Estimated by a model fitted to DFT

Calculations on B2 YAg(110) on an AlB2-type YSi2(11-20) substrate with ML-r2SCAN+rVV10 yield a work of separation of 2 J/m².